Estimated by a model fitted to DFT

Formula, Theory, Remark, Ideal work of separation [J m-2]
Ca (111)/Sn (101) interface, ML-predicted r²SCAN+rVV10, -, 1.78
P63/mmc Re(0001) on Im-3m W(110), ML-predicted r²SCAN+rVV10, -, 5.97
Zr₅Te₄ (110)/Pt₅Se₄ (001) interface, ML-predicted r²SCAN+rVV10, -, 1.25
Ir₃Ge₇ (110)/LaOBr (001) interface, ML-predicted r²SCAN+rVV10, this method failed a lab check: work of separation, 0.41
MgAg (100)/ZrB₁₂ (100) interface, ML-predicted r²SCAN+rVV10, -, 2.54
P-6m2 MoP(10-11) on P63/mmc Hf(10-11), ML-predicted r²SCAN+rVV10, -, 4.48
AgScO₂ (0001)/TmOI (001) interface, ML-predicted r²SCAN+rVV10, -, 0.58
I41md NbP(001) on Pna21 ZnSiN2(010), ML-predicted r²SCAN+rVV10, this method failed a lab check: work of separation, 3.21
P63/mmc Hf(10-10) on P4/mmm TlAlF4(001), ML-predicted r²SCAN+rVV10, this method failed a lab check: work of separation, 1.14
Ru₂Si (010)/KCl (100) interface, ML-predicted r²SCAN+rVV10, this method failed a lab check: work of separation, 0.49
P63/mmc Ta4AlC3(0001) on Fm-3m Co2FeGa(100), ML-predicted r²SCAN+rVV10, -, 5.03
TiRu (100)/LuPd (110) interface, ML-predicted r²SCAN+rVV10, -, 3.72
YPt₂ (111)/Ir (110) interface, ML-predicted r²SCAN+rVV10, -, 4.76
I4/m Nb4N5(100) on I4/mcm CuAl2(110), ML-predicted r²SCAN+rVV10, -, 1.99
P63/mmc Zn(0001) on Fm-3m SrF2(110), ML-predicted r²SCAN+rVV10, this method failed a lab check: work of separation, 0.37
Hf₃Si₂ (110)/Ni (100) interface, ML-predicted r²SCAN+rVV10, -, 5.08
TiAl (110)/Ag₂F (10-10) interface, ML-predicted r²SCAN+rVV10, -, 3.03
YbSi₂ (10-11)/HfC (100) interface, ML-predicted r²SCAN+rVV10, -, 1.62
NiAl(110) on Sn-ended Zr2SnC(0001) (211 MAX structure), ML-predicted r²SCAN+rVV10, "this method has passed no lab check, and failed one on pairs that react", 2.35
I41md NbAs(101) on R-3 CrGeTe3(0001), ML-predicted r²SCAN+rVV10, this method failed a lab check: work of separation, 0.74
Ru₇B₃ (11-20)/HfH₂ (112) interface, ML-predicted r²SCAN+rVV10, -, 4.56
NbSi₂ (10-10)/TaIr₃ (100) interface, ML-predicted r²SCAN+rVV10, -, 5.03
HoTl (100)/LiGa (111) interface, ML-predicted r²SCAN+rVV10, -, 1.75
V (110)/Mg₃Nb₆O₁₁ (10-10) interface, ML-predicted r²SCAN+rVV10, this method failed a lab check: work of separation, 3.06
NbB₂ (10-11)/GaP (110) interface, ML-predicted r²SCAN+rVV10, this method failed a lab check: work of separation, 1.45
Fm-3m ZrN(100) on Pnma TlF3(010), ML-predicted r²SCAN+rVV10, this method failed a lab check: work of separation, 5.77
YGa₂ (10-11)/hexagonal Si₃N₄ (10-10) interface, ML-predicted r²SCAN+rVV10, this method failed a lab check: work of separation, 2.52
Tl (0001)/InTe (100) interface, ML-predicted r²SCAN+rVV10, -, 0.69
Ibam SiS2(010) on Pnma CaTiO3(010), ML-predicted r²SCAN+rVV10, -, 0.39
Sn (110)/La₂O₂Te (101) interface, ML-predicted r²SCAN+rVV10, this method failed a lab check: work of separation, 0.55
Pnma Cr3C(001) on P63/mmc ZrNi3(10-10), ML-predicted r²SCAN+rVV10, -, 5.24
Mg (0001)/ZrPtGe (100) interface, ML-predicted r²SCAN+rVV10, -, 2.16